Cs2KTlBr6 (space group Fm-3m)
functional: ML-r²SCAN+rVV10
mean electron mass: 0.48 m_e

K2AgInF6 (space group R-3)
functional: ML-r2SCAN
mean electron mass: 0.54 m_e

MgSnTeO6 (space group P321)
functional: ML-r2SCAN
mean electron mass: 0.34 m_e

NaCaP (space group P4/nmm)
functional: ML-r²SCAN+rVV10
mean electron mass: 0.43 m_e

TlCr3Se5 (space group C2/m)
functional: ML-r2SCAN
mean electron mass: 1.43 m_e

NiTe2Br2N (space group P-1)
functional: ML-r²SCAN+rVV10
mean electron mass: 1.40 m_e

GaCoCu2Si2Bi2O12 (space group R3m)
functional: ML-r²SCAN+U
mean electron mass: 13.6 m_e

RbRuH2Br8 (space group C2/m)
functional: ML-r²SCAN+rVV10
mean electron mass: 2.28 m_e

Mn2ScTaO6 (space group P1)
functional: ML-r²SCAN+U
mean electron mass: 2.9 m_e

cesium iodide (CsI) (space group Fm-3m)
functional: ML-r²SCAN+rVV10
mean electron mass: 0.36 m_e

Al3Sn3Br5O2F9 (space group P-1)
functional: ML-r2SCAN
mean electron mass: 3.2 m_e

AcCd2SbO6 (space group R3)
functional: ML-r2SCAN
mean electron mass: 0.29 m_e

MgMn3BeHg3Te8 (space group P1)
functional: ML-r²SCAN+rVV10
mean electron mass: 0.48 m_e

InMoAs2AuS7 (space group P-3)
functional: ML-r²SCAN+rVV10
mean electron mass: 1.03 m_e

HgZr(AsO4)2 (space group C2/m)
functional: ML-r2SCAN
mean electron mass: 0.65 m_e

Ca3B2O6 (space group P-31c)
functional: ML-r²SCAN+U
mean electron mass: 0.57 m_e